To the reader: each result here is what a machine-learned model estimates the named functional would give, not a calculation or measurement. Some random noise has been added.

Q: What is the surrogate r2SCAN segregation energy (negative when the best interface site is more stable than a site inside the semiconductor) for a substitutional magnesium atom at the Si (110) face beneath a layer of LaGe (remark: an idealized interface)? A: -3.3 eV.
Going by surrogate r2SCAN, the best-site segregation energy (interface minus semiconductor interior) for a substitutional germanium atom placed at the amorphous Sn0.6Zn0.4O1.6-on-Si (100) interface (remark: an idealized interface; a learned potential made the glass) should be 0.3 eV.
For platinum at an interstitial site placed at the LaPd3 (relaxed from COD 1523422)-on-Si (100) interface (remark: an idealized interface), surrogate r2SCAN gives the segregation energy (best interface site versus semiconductor bulk, negative values favour pile-up) as -2.61 eV.
Property: minimum segregation energy (interface minus semiconductor interior, at the most favourable site); system: the iron interstitial at the interface that SiGe (110) forms with Cd (hcp) (remark: an idealized interface); surrogate r2SCAN value: -0.9 eV.
The surrogate r2SCAN energy of segregation (dopant at the optimal interface site minus dopant in the semiconductor) for an interface between LaCu2 and Si (111) containing a single molybdenum interstitial (remark: an idealized interface) is -1.9 eV.
In this work, the segregation energy (minimum dopant energy over interface sites minus its energy within the semiconductor) for one tungsten atom in an interstitial position at the YNi/Si (100) interface (remark: an idealized interface) at the surrogate r2SCAN level is -2.4 eV.
Result for an interstitial zinc atom at the interface of Si (100) with an overlayer of amorphous Ho2Si2O7 (remark: an idealized interface; a learned potential made the glass), surrogate r2SCAN level, minimum segregation energy (interface minus semiconductor interior, at the most favourable site): -3.13 eV.
With exchange and correlation described by surrogate r2SCAN, the dopant segregation energy for a single bismuth atom replacing Si at the interface of amorphous Dy2O3 on SiGe (100) (remark: an idealized interface; a learned potential made the glass) is -0.2 eV.
At the surrogate r2SCAN level, the segregation energy per dopant atom for substitutional selenium on the Si site located at the Si (100)/PtSn2 boundary (remark: an idealized interface) is about -1.9 eV.
Here the interfacial segregation energy (energy at the preferred interface site, taking the semiconductor interior as zero) for tin occupying one Si site at the YH2 (relaxed from COD 9009050)/Si (100) interface (remark: an idealized interface) is given by surrogate r2SCAN as -0.03 eV.
Modelling an interface between HfH2 and Si (100) containing an interstitial platinum atom (remark: an idealized interface) with surrogate r2SCAN, one finds that the best-site segregation energy (interface minus semiconductor interior) is about -2.0 eV.
According to surrogate r2SCAN, the segregation energy (negative when the best interface site is more stable than a site inside the semiconductor) for interstitial vanadium at the interface of Si (111) with an overlayer of Ca2N (remark: an idealized interface) equals -1.67 eV.
With the surrogate r2SCAN functional, the dopant segregation energy (best interface site relative to the semiconductor interior, negative if the interface is preferred) for the WGe2/Si (100) heterointerface hosting the Au_i defect (remark: an idealized interface) works out to -2.15 eV.
For the dopant segregation energy (best interface site relative to the semiconductor interior, negative if the interface is preferred) of Ni2Si (Co2Si type) on SiGe (100) with interstitial aluminum at the interface (remark: an idealized interface), surrogate r2SCAN yields -3.19 eV.
Our surrogate r2SCAN estimate of the minimum segregation energy (interface minus semiconductor interior, at the most favourable site) for a single fluorine interstitial at the interface of Si (110) with an overlayer of Zr3Au (remark: an idealized interface) is about -1.10 eV.
Turning to beryllium on a host lattice site at the Si (110) face beneath a layer of YZn3 (remark: an idealized interface), the surrogate r2SCAN segregation energy (negative when the best interface site is more stable than a site inside the semiconductor) amounts to -1.26 eV.
